Rough figures, taken from calculations and perturbed at random

Compound	Symmetry	Case	Method	Remark	Result
hcp cobalt	P6$_{3}$/mmc	vacancy-mediated vanadium diffusion on the cobalt sublattice	approximate DFT (r2SCAN)	-	migration barrier (in all three dimensions) 0.49 eV
InGaAs2	P-4m2	S migration by the vacancy mechanism, ordered zinc-blende, on As's site, paired with a vacancy of As, charge +2	approximate hybrid DFT (HSE06)	The search reached its limit of time before it had tried every likely hop, so a lower path is likelier than usual; The guest and the vacancy have formal charges of one sign, so they may repel, and be kept together only by the definition	migration barrier (along [0 1 0]) 2.14 eV
wurtzite zinc(II) oxide	P6$_{3}$mc	interstitial beryllium ($\mathrm{Be_{i}}$) diffusion, charge state +2	approximate DFT (r2SCAN)	-	migration barrier (within the (0 0 1) plane) 1.4 eV
α-quartz germania	P3$_{1}$21	interstitial beryllium ($\mathrm{Be_{i}}$) diffusion, charge state +2	approximate DFT (r2SCAN)	-	migration barrier (along [0 0 1]) 0.4 eV
ZnS	F-43m	H migration by the interstitial mechanism, zinc-blende, charge +1	approximate DFT (r2SCAN)	-	migration barrier (in all three dimensions) 0.73 eV
WS2	P63/mmc	Be migration by the interstitial mechanism, bulk 2H, charge +2	approximate hybrid DFT (HSE06)	-	migration barrier (within the (0 0 1) plane) 1.05 eV
fluorite-type calcium fluoride	Fm$\bar{3}$m	interstitial carbon ($\mathrm{C_{i}}$) diffusion, charge state -2, unpaired electrons: 2	approximate DFT (r2SCAN)	In r2SCAN a form with the displaced host atom further from the guest, or the host further rearranged, lies up to 0.3 eV below the lowest compact form	migration barrier (within the (1 1 1) plane) 0.24 eV
Y3Al5O12	Ia-3d	Br migration by the interstitial mechanism, garnet, charge +1	approximate DFT (r2SCAN)	-	migration barrier (in all three dimensions) 1.08 eV
Si3N4	P63/m	C migration by the vacancy mechanism, β-phase, on N's site, paired with a vacancy of N, charge 0	approximate DFT (r2SCAN)	In r2SCAN a form with the empty site further from the guest, or the host further rearranged, lies up to 0.4 eV below the lowest compact form; The program warned of excitonic_instability at the lowest form or on the highest hop, so an electronic state may not be the lowest; At the highest saddle the closed shell isn't the lowest electronic state	migration barrier (at least along [0 0 1]) 5.37 eV